formula, theory, unrelaxed work of separation [J/m²]
Co(10-10) contact to ML Bi2Te3, ML-r²SCAN+rVV10, 2.18
Cr(100) contact to ML WS2, ML-r²SCAN+rVV10, 2.28
ZrC(100) contact to ML SnS, ML-r²SCAN+rVV10, 0.91
monolayer WSe2 on Sb(01-12), ML-r²SCAN+rVV10, 0.35